Estimates, from a fitted model

Columns: ML-estimated band-gap energy [eV]; ML-estimated θ_D [K]; ML-estimated volume per atom V₀ [Å³]; ML-estimated thermal conductivity [W m⁻¹ K⁻¹]; ML-estimated shear modulus [gigapascals]
Ga0.16Al0.84CuTe2 | 1.84 230 27.0 3.8 23.9
SrMnSeO | 2.30 260 21.3 2.4 26.2
Li0.98Ag0.02Br | 6.84 250 21.0 1.5 15.4
GaP0.85Si0.15 | 1.94 420 20.2 14 53
Zn0.22Cd0.78Se | 1.82 200 26.9 3.3 17.6
KY3SiSe7 | 2.34 240 24.7 0.9 24.5
MgZnTe2 | 2.70 210 30.5 4.4 16.6
ScAsO3 (space group Pnma) | 4.29 400 13.65 4.0 37.0
AgInSiS4 | 2.89 240 22.7 0.8 17.9
Ba2Ge0.95Si0.05Se2Te2 | 1.49 160 33.5 0.70 13.8
SeI | 1.73 120 35.6 1.0 6.1
CdTl2ZrS4 | 1.79 200 24.4 0.78 20.1
AgYGeSe4 | 1.73 210 24.8 0.73 19.7
CeInSSe2 | 1.18 220 25.7 0.8 23.8
CsEuH3 | 2.18 190 21.6 2.5 12.2
CdAl0.6In1.4S4 | 2.66 260 22.1 1.9 25.4
Cd0.95Zn0.05GeO3 (space group R-3) | 3.85 430 11.31 5.7 61
Rb3AsW3O13 | 3.49 280 15.84 1.2 27.3
ZnS0.49Se0.51 (space group F-43m) | 3.01 300 21.2 10 31.0
ZrP2H2CO8 | 5.51 400 12.53 2.7 24.6
Ca2N3Ta (space group C2/c) | 2.69 390 15.38 4.5 55
Mn4Sb2O9 | 2.71 460 11.76 4.6 59
MgZn2N2 | 1.90 520 10.94 6.2 76
Rb2TiAg2Te4 | 1.37 140 33.2 0.51 10.1
TlB0.95P0.05S2 | 2.52 180 21.0 0.9 12.5
CsSnBr2F | 2.72 130 33.4 0.48 7.7
Bi3Pt0.01Sb0.99O7 | 2.72 280 14.87 1.2 44.2
K2TiTeO6 | 2.87 570 12.51 5.0 90
Cu2CdGeS3.26Se0.74 | 1.88 280 20.4 1.6 26.7
CeMn4Si12 | 0.16 660 13.65 6.6 116
NaAlFe2Te4 | 0.82 170 27.7 1.6 12.3
CsEuZn4As4 | 0.77 220 24.1 1.5 24.2